# ML estimates for real and hypothetical materials (not simulated directly)

[ML-DFT (r2SCAN)] Sc3Mg3Rh2(10-11) surface in P-62m: vacuum work function = 3.40 eV
[ML-DFT (r2SCAN)] Nb2AlC in P63/mmc, (10-11) surface: vacuum work function = 4.12 eV
[ML-DFT (r2SCAN)] Ni6ZnGa5(10-12) surface in P-3m1: vacuum work function = 4.79 eV
[ML-DFT (r2SCAN)] Zn2Cu2In(210) surface in P4/mbm: vacuum work function = 4.35 eV
[ML-r²SCAN+rVV10] BiCrS2 in P2/c, (001) surface: vacuum work function = 4.52 eV
[ML-DFT (r2SCAN)] Sr2Ag2In3(20-1) surface in C2/m: vacuum work function = 2.76 eV
[ML-DFT (r2SCAN)] YCo2Zn9(101) surface in I4_1/amd: vacuum work function = 4.06 eV
[ML-DFT (r2SCAN)] Sr3CaPd in C2/m, (15-1) surface: vacuum work function = 2.64 eV
[ML-r²SCAN+rVV10] Sn4PoS3(211) surface in Pm-3m: vacuum work function = 4.15 eV
[ML-r²SCAN+rVV10] Sr2TbO3(011) surface in Immm: vacuum work function = 3.13 eV
[ML-DFT (r2SCAN)] U2Co2C3(001) surface in C2/m: vacuum work function = 3.50 eV
[ML-DFT-PBEsol] Zr2V5Fe4Ni2Sb7 in I-4m2, (103) surface: vacuum work function = 4.18 eV
[ML-DFT (r2SCAN)] Sr5BiNi2O10(301) surface in I4/mmm: vacuum work function = 4.05 eV
[ML-DFT (r2SCAN)] Nb3Fe3Be2B(10-10) surface in P-62m: vacuum work function = 4.17 eV
[ML-DFT (r2SCAN)] IrAuIn3(111) surface in P2: vacuum work function = 4.25 eV
[ML-DFT (r2SCAN)] Ag4Mo3Rh in R-3m, (01-12) surface: vacuum work function = 4.29 eV
[ML-DFT (r2SCAN)] S3Ir(310) surface in Pm-3n: vacuum work function = 5.32 eV
[ML-DFT (r2SCAN)] AcPdGe3(110) surface in I4mm: vacuum work function = 3.77 eV
[ML-DFT (r2SCAN)] Fe3C2 in Cmcm, (001) surface: vacuum work function = 4.46 eV
[ML-DFT (r2SCAN)] Cr2Mn3(112) surface in I4/mmm: vacuum work function = 3.95 eV
[ML-DFT (r2SCAN)] TaCo6Rh(112) surface in P4/mmm: vacuum work function = 4.87 eV
[ML-DFT (LDA)] Ca2La2CrIr2Pd3(210) surface in Pnma: vacuum work function = 3.48 eV
[ML-DFT (r2SCAN)] ErZnPt4(110) surface in Pbam: vacuum work function = 4.55 eV
[ML-DFT (r2SCAN)] W2Mo2C3 in Pmn21, (110) surface: vacuum work function = 4.39 eV
[ML-DFT (r2SCAN)] Hf4RuCo(110) surface in I422: vacuum work function = 3.50 eV
[ML-r²SCAN+rVV10] Sr3InC(111) surface in Pm-3m: vacuum work function = 2.97 eV
[ML-DFT (r2SCAN)] SmMg2Si4(015) surface in Immm: vacuum work function = 3.99 eV
[ML-DFT (r2SCAN)] NiPd4(10-11) surface in R-3m: vacuum work function = 4.82 eV
[ML-DFT (r2SCAN)] Mg6ZrInPt2Rh6(101) surface in Pmmn: vacuum work function = 4.02 eV
[ML-DFT (r2SCAN)] LuLa2Cd(110) surface in Fm-3m: vacuum work function = 3.19 eV
[ML-DFT (r2SCAN)] SrGe2 in I41/amd, (110) surface: vacuum work function = 3.43 eV
[ML-DFT (r2SCAN)] Na5Cu4(11-20) surface in P-3m1: vacuum work function = 2.62 eV